Compound, Theory, Remark, Electron barrier [eV]
ErPt2 on Ga2AsSb(001), ML-r2SCAN with HSE06 band edges, this method failed a lab check; 4f levels left out, 0.0